These calculated values have been blurred a little, so none is exact.

Note on the Ge (110)–Na interface: electron barrier with approximate r2SCAN with HSE06 band edges is about 0.90 eV.
The approximate r2SCAN+rVV10 with HSE06 band edges electron barrier for 1L-SnSe2 supported on Cr (110) (remark: the sheet didn't stay whole; this method failed a lab check: a barrier's change between two contacts, against spectra) is 0.78 eV.
For Hf(0001) on CaF2(111) (fluorite structure), approximate r2SCAN+rVV10 with HSE06 band edges gives the electron barrier as about 2.70 eV.
Approximate r2SCAN with HSE06 band edges predicts the electron barrier for Ag3In on AlN(0001) (remark: this method failed its lab check) to be about 2.0 eV.
Applied to a film of YbPd (111) (Pm-3m) on SrMg2Sb2 (0001) (P-3m1) (remark: this method failed a lab check: a barrier's change between two metals on one substrate), approximate r2SCAN+rVV10 with HSE06 band edges gives the electron barrier as about 1.00 eV.
The approximate r2SCAN+rVV10 with HSE06 band edges value of the electron barrier for 1L-GeSe supported on NiAl (110) (remark: the sheet didn't stay whole; this method failed a lab check: a barrier's change between two contacts, against spectra) is 0.98 eV.
The electron barrier that approximate r2SCAN with HSE06 band edges assigns to the InAlAs2 (110)–Sc3Si5 interface (remark: this method failed a lab check: a barrier's change between two contacts on one III–V crystal; this method failed a lab check: a barrier's change between two nitrides or other such compounds on Si or Ge) is about 0.82 eV.
Density functional theory with approximate r2SCAN+rVV10 with HSE06 band edges puts the electron barrier for a film of ZrB12 (110) (Fm-3m) on LiAlGe (110) (F-43m) (remark: this method failed a lab check: a barrier's change between two metals on one substrate) at -0.11 eV.
We consider a film of Bi (0001) on rutile-type GeO2 (100), for which the approximate r2SCAN+rVV10 with HSE06 band edges electron barrier is about -0.40 eV.
Method: approximate r2SCAN with hybrid band edges; property: electron barrier; structure: a-HfMgO3/GaN (remark: a learned potential made the glass; this method failed a lab check: barrier for electrons); value: about 1.73 eV.
At the approximate r2SCAN+rVV10 with HSE06 band edges level, the electron barrier for a film of PdCoO2 (01-12) (R-3m) on InSb (100) (F-43m) (remark: this method failed a lab check: a barrier's change between two metals on one substrate) is -0.19 eV.
Method: approximate r2SCAN+rVV10 with HSE06 band edges; property: electron barrier; structure: a film of YPt3 (110) (Pm-3m) on AlInN2 (100) (Pmc21) [wurtzite (11-20)] (remark: this method failed a lab check: a barrier's change between two metals on one substrate); value: 0.8 eV.
Next is a film of Ti3InN (100) (Pm-3m) on HgCdTe2 (001) (P-4m2) [zincblende (100)] (remark: this method failed a lab check: a barrier's change between two metals on one substrate), where approximate r2SCAN+rVV10 with HSE06 band edges puts the electron barrier at -0.77 eV.
Property: electron barrier; system: Ca5Au3 on Ge(111) (remark: this method failed its lab check); approximate r2SCAN with HSE06 band edges value: 0.63 eV.
For the electron barrier for a film of Nb (110) (Im-3m) on RbHgF3 (110) (Pm-3m) (remark: this method failed a lab check: a barrier's change between two metals on one substrate), the approximate r2SCAN+rVV10 with HSE06 band edges value is about -0.4 eV.
With approximate r2SCAN with hybrid band edges, the electron barrier for a-Dy0.8Mg0.2O1.4/InP (remark: a learned potential made the glass; this method failed its lab check; 4f levels left out) is 1.98 eV.
Modelling the GaN (0001)–Ba interface (remark: this method failed its lab check) with approximate r2SCAN with HSE06 band edges, one finds that the electron barrier is -0.30 eV.
The approximate r2SCAN+rVV10 with HSE06 band edges number for the electron barrier of a film of NdS (100) (Fm-3m) on Sr2Ta2O7 (010) (Cmcm) (remark: this method failed a lab check: a barrier's change between two metals on one substrate; 4f levels left out) is about -0.25 eV.
